Surrogate-model predictions

[surrogate HSE06] 4H-SiC, N on the C sublattice directly beside one Ga atom in place of a host C atom: complex binding energy for total charge 0 = 0.72 eV
[estimated HSE06] monoclinic HfO2, one Ni atom in an interstitial position next to Y substituting for Hf: binding energy of the pair in charge state +1 = 0.68 eV